Output of a DFT surrogate for materials that may not exist:

| crystal | symmetry | functional | remark | result |
|---|---|---|---|---|
| Na3YIn2O6 | #12 | ML-r2SCAN meta-GGA | - | magnetic moment 0.000 Bohr magnetons per atom |
| Mn3HfO8 | #186 | ML-r²SCAN+U shifted to the HSE06 gap | - | photon energy at which the direct absorption coefficient reaches 10 μm⁻¹ 3.76 eV |
| Ca2Mn2O4Se | Pnma | ML-r2SCAN meta-GGA | - | F_vib(100 K) 55.6 meV atom⁻¹ |
| AuGaSiO5 | #51 | ML-r2SCAN meta-GGA | - | magnetic moment 0.000 Bohr magnetons per atom |
| Sr2ZnSb2 | #36 | ML-r²SCAN+rVV10 shifted to the HSE06 gap | - | index of refraction n for 589 nm light 3.96 |
| Zn2MnGa3S8 | R-3m | ML-r2SCAN meta-GGA | - | Poisson's ratio 0.341 |
| CoPt(001) contact on CaMoO4(101) | - | ML-r²SCAN+rVV10 with HSE06 band edges | this method failed a lab check | Schottky barrier height for holes 4.06 eV |
| TiMnPb3O7 | #6 | ML-r²SCAN+rVV10 | - | stiffness coefficient c12 56 GPa |
| Rh3Si2 | #164 | ML-r2SCAN meta-GGA | - | imaginary part of the interband dielectric function at 0.75 eV 17.7 |
| Ir7Zn3 | #12 | ML-r2SCAN meta-GGA | - | reflectance at 633 nm 68.3 % |
| Nb2TcPt | #123 | ML-r2SCAN meta-GGA | - | reflectance at the dip minimum 56.5 % |
| CaTiSO6 | P312 | ML-r2SCAN meta-GGA | - | (e_31,f²/ε)_max 1.01 GPa |
| a-Ge0.41B0.3Al0.29O1.24N0.31 | - | ML-r²SCAN with HSE06's shift | a learned potential made the glass; this method failed a lab check | real part of the refractive index at 633 nm 1.739 |
| Ba7Sb3O2 | #139 | ML-r2SCAN meta-GGA | - | ρλ along the worst axis 146 ×10⁻¹⁶ Ω m² |
| Sr4As2Te | #122 | ML-r²SCAN+rVV10 | - | cohesive energy 3.90 eV atom⁻¹ |
| MgSn | #166 | ML-r2SCAN meta-GGA | - | lowest plasmon energy ħω_pl 12.7 eV |
| EuTa10Sb3O34 | #9 | ML-r2SCAN meta-GGA | - | energy difference between the first and second conduction bands 0.17 eV |
| PdPt5Ga4 | C2/m | ML-r2SCAN meta-GGA | - | reflectance at 633 nm 58.9 % |
| KPa(AsS4)2 | #38 | ML-r²SCAN with spin–orbit coupling | - | bandgap (r2SCAN, SOC included) 1.54 eV |
| Sr2PtGe2 | #12 | ML-r2SCAN meta-GGA | - | electronic density of states at the Fermi level N(E_F) 0.415 per eV per atom |
| La3Mg3C | C2/c | ML-r2SCAN meta-GGA | - | elastic modulus 50 GPa |
| La5O4F7 | #2 | ML-r2SCAN meta-GGA | - | estimated dE_g/d ln V -2.26 eV |
| Be3Mg4Zr3O12Se | #218 | ML-r²SCAN+U | - | slope of E_g versus pressure 23 meV/GPa |
| K4Mg3VF12 | Im-3m | ML-r²SCAN+U shifted to the HSE06 gap | - | maximum theoretical PV efficiency for a 0.5-micrometer-thick absorber (direct absorption only) 0.0 % |
| Ca3Bi7Pd2 | #10 | ML-r2SCAN meta-GGA | - | localized surface plasmon resonance quality factor −ε_1/ε_2 at 633 nm 0.71 |
| Mn2Ti3Sb(VO4)6 | #146 | ML-r²SCAN+U shifted to the HSE06 gap | - | maximum theoretical PV efficiency for a 0.5-micrometer-thick absorber (direct absorption only) 20.2 % |
| Ba4La2MgZn | #156 | ML-r2SCAN meta-GGA | - | minimum plasma frequency 0.98 eV |
| MgCrPTe4 | #74 | ML-r2SCAN meta-GGA | - | DOS at the Fermi level (SOC included) 0.227 per eV per atom |
| Ba8Mn4Se3S9 | #2 | ML-r²SCAN+rVV10 | - | largest phonon frequency in the Brillouin zone 327 1/cm |
| Zr2CrMn | #123 | ML-r2SCAN meta-GGA | - | bulk modulus −V(∂P/∂V) 81 GPa |
| VGa3 | #139 | ML-r2SCAN meta-GGA | - | absorption cross section per particle volume (C_abs/V) for a small sphere immersed in water, 400 to 700 nm 6.17 μm²/μm³ |
| Ba7Pt(BO3)6 | #148 | ML-r2SCAN meta-GGA | - | averaged LO-phonon energy E_LO 42.7 meV |